an ML model of a learned potential gives a-Si₀.₇Ti₀.₃O₁.₄₃N₀.₃₈ a mass per unit volume of 2.81 g/cc.
ML-r2SCAN with HSE06 band edges predicts that the F_Se defect in orthorhombic PtGeSe (#29) (in the growth that favours it most) (remark: further charges may be stable) has an E_form (EF at midgap) of 0.99 eV.